Estimates for ideal, clean interfaces

1. TiAl(101) on Mo-ended Mo2B(001) (CuAl2 structure): ML-predicted r2SCAN+rVV10 (remark: this method has passed no lab check, and failed one on pairs that react) separation work 4.6 J m⁻²
2. Au(111) on Sc-ended ScB2(0001) (aluminium diboride structure): ML-predicted r2SCAN+rVV10 (remark: this method has passed no lab check, and failed one on pairs that react) separation work 3.4 J m⁻²
3. Pm-3m PrB6(111) on Pm-3n V3Sb(111): ML-predicted r2SCAN+rVV10 ideal work of separation (W_sep) 2.9 J m⁻²
4. R-3m TlBiS2(10-14) on F-43m ZrCoBi(110): ML-predicted r2SCAN+rVV10 ideal work of separation (W_sep) 1.4 J m⁻²
5. L12 VRh₃(110)/cubic AlP(110) interface: ML-predicted r2SCAN+rVV10 (remark: this method failed a lab check: work of separation) ideal work of separation (W_sep) 3.7 J m⁻²
6. rhombohedral Zr₃O(0001)/γ′-Cu₃Al(001) interface: ML-predicted r2SCAN+rVV10 ideal work of separation (W_sep) 3.7 J m⁻²
7. P-3m1 Sb2Te(0001) on R-3m B(10-11): ML-predicted r2SCAN+rVV10 (remark: this method failed a lab check: work of separation) ideal work of separation (W_sep) 1.8 J m⁻²
8. cubic Ti₂C(100)/cubic ErSb(100) interface: ML-predicted r2SCAN+rVV10 ideal work of separation (W_sep) 2.3 J m⁻²
9. cubic TbHg(100)/L10 NbIr(110) interface: ML-predicted r2SCAN+rVV10 ideal work of separation (W_sep) 3.5 J m⁻²
10. cuprite Cu₂O(110)/tetragonal SrS₂(112) interface: ML-predicted r2SCAN+rVV10 ideal work of separation (W_sep) 1.8 J m⁻²
11. FeB-type ZrGe(010)/AlB2-type ThNi₂(0001) interface: ML-predicted r2SCAN+rVV10 ideal work of separation (W_sep) 3.8 J m⁻²
12. tetragonal TaAs(103)/tetragonal AlGaAs₂(100) [zincblende (110)] interface: ML-predicted r2SCAN+rVV10 (remark: this method failed a lab check: work of separation) ideal work of separation (W_sep) 0.9 J m⁻²
13. orthorhombic Pd₇Se₄(010)/orthorhombic BaTiO₃(100) interface: ML-predicted r2SCAN+rVV10 (remark: this method failed a lab check: work of separation) ideal work of separation (W_sep) 1.1 J m⁻²
14. Fm-3m Ag(100) on Pnma PtGe(011): ML-predicted r2SCAN+rVV10 ideal work of separation (W_sep) 1.8 J m⁻²
15. cubic PtSn₂(110)/perovskite KMgH₃(110) interface: ML-predicted r2SCAN+rVV10 (remark: this method failed a lab check: work of separation) ideal work of separation (W_sep) 0.7 J m⁻²
16. cubic NiMnSb(110)/monoclinic Nb₂Se(100) interface: ML-predicted r2SCAN+rVV10 ideal work of separation (W_sep) 1.8 J m⁻²
17. Zr(0001)/trigonal boria-structured B₂O₃(011̄1): ML-predicted r2SCAN+rVV10 (remark: this method failed a lab check: a work of adhesion's change between two substrates) separation work 1.2 J m⁻²
18. tetragonal ZnSnP₂(100)/tetragonal BaWO₄(001) interface: ML-predicted r2SCAN+rVV10 ideal work of separation (W_sep) 0.4 J m⁻²
19. tetragonal Ba₂PbO₄(001)/half-Heusler ZrCoBi(110) interface: ML-predicted r2SCAN+rVV10 ideal work of separation (W_sep) 2.2 J m⁻²
20. Pt(001)/rock salt-structured VC(001): ML-predicted r2SCAN+rVV10 (remark: this method has passed no lab check, and failed one on pairs that react) separation work 3.2 J m⁻²
21. tetragonal MoO₂(100)/CsCl-type NdHg(100) interface: ML-predicted r2SCAN+rVV10 ideal work of separation (W_sep) 3.2 J m⁻²
22. R-3m Y2C(10-14) on P63/mmc Ti2InN(0001): ML-predicted r2SCAN+rVV10 ideal work of separation (W_sep) 2.7 J m⁻²
23. Ir(111)/rutile-structured IrO₂(101): ML-predicted r2SCAN+rVV10 (remark: this method has passed no lab check, and failed one on pairs that react) separation work 2.8 J m⁻²
24. C2/m CoGe(001) on P4/nmm BiOF(001): ML-predicted r2SCAN+rVV10 (remark: this method failed a lab check: work of separation) ideal work of separation (W_sep) 1 J m⁻²